Within ML-r2SCAN, the (100) surface of NaBrO3 (P21) is found to have an E_vac − E_VBM of 7.05 eV. Sc3AsTe (P4/nmm) was studied in ML-r2SCAN, where its bulk modulus K equals 76 GPa. Within ML-r2SCAN, LiIrZnH6 (F-43m) is found to have a shear modulus of 31.6 GPa. DyOPt4(10-12) surface (P6/mmm) was studied in ML-r2SCAN, where its workfunction equals 4.83 eV. Cs4Sr3F10 (I4/mmm) was studied in ML-r2SCAN, where its ion-clamped dielectric constant (r²SCAN) equals 2.16. AlSiZrBON glass (15.4 at.% Al, 15.4 at.% Si, 6.2 at.% Zr, 4.6 at.% B, 29.2 at.% O and 29.2 at.% N) was studied in ML-r2SCAN+rVV10 (remark: a learned potential made the glass), where its modulus of elasticity in tension equals 158 GPa. Within ML-r2SCAN, the Ni host with Ir solute at T = 500 K is found to have a Gibbs energy of GB segregation of -0.21 eV. Within ML-r2SCAN, ordered Ba2InTa0.125Nb0.875O6 (I4mm) is found to have a bulk modulus K of 146 GPa. the RuAl/BeTe(110) interface was studied in ML-r2SCAN, where its areal energy density of the interface equals 1.02 J m⁻². O on the S site (OS) in Pt2SnS6 (C2/m) was studied in ML-HSE06 (remark: further charges may be stable), where its acceptor ionization energy (0/-1) equals 2.04 eV. Within ML-r2SCAN, Sc4Mn4Cu3As4 (P21/m) is found to have a Drude plasma energy ħΩ_p of 1.42 eV. Within ML-r2SCAN, crystalline Nb3TcN4 on amorphous Al2O3 (remark: a learned potential made the glass) is found to have an unrelaxed interfacial separation energy per unit area of 1.51 J m⁻². Te on the As site (TeAs) in Ba3In2As4 (C2/c) (in the growth limit that most favours this defect) was studied in ML-r2SCAN+rVV10 with HSE06 band edges (remark: further charges may be stable), where its defect formation energy E^f for a mid-gap Fermi level equals 1.08 eV. Within ML-r2SCAN+rVV10, monolayer SnSe2 on ZrSiSe is found to have an unrelaxed separation energy per unit area of 0.25 J m⁻². Within ML-r2SCAN with HSE06 band edges, the YIn/ZnO(000-1) interface (remark: this method failed a lab check) is found to have a Schottky barrier to the conduction band of -0.12 eV. Fe and V on each other's sites in V5MnFe6 (Cmmm) (charge: 0) was studied in ML-r2SCAN+rVV10, where its E_f (close antisite pair) equals 0.06 eV. Within ML-r2SCAN+rVV10, the RuP2(010)/As2Te3(001) interface (remark: this method failed a lab check) is found to have a W_sep of 0.84 J m⁻². BiCdFe2O6 (R3) was studied in ML-r2SCAN+U, where its bulk modulus K equals 156 GPa. Ca2CdBiP (R3m) was studied in ML-r2SCAN+rVV10, where its bulk modulus K equals 43.4 GPa. Within ML-HSE06 with spin–orbit coupling, In0.125Al0.0625Ga0.8125As/Al0.9375Ga0.0625As on GaAs(001) (remark: this method failed a lab check) is found to have a conduction band lineup (Al0.9375Ga0.0625As measured from In0.125Al0.0625Ga0.8125As) of 0.22 eV. Hf4WRu5(211) surface (P4/m) was studied in ML-r2SCAN, where its workfunction equals 3.94 eV. silicon lanthanum aluminum oxide glass (La/(Si+La+Al) = 0.34, Al/(Si+La+Al) = 0.16) was studied in ML-r2SCAN (remark: a learned potential made the glass), where its estimated band gap Eg including band-tail states equals 4.49 eV. a-Hf0.8Ho0.2O1.63N0.18 on Si was studied in ML-r2SCAN with hybrid band edges (remark: a learned potential made the glass; this method failed a lab check; 4f levels left out), where its conduction band lineup (Hf0.8Ho0.2O1.63N0.18 measured from Si) equals 1.43 eV. NiTaVO6 (C2/m) was studied in ML-HSE06, where its ε∞ equals 5.20.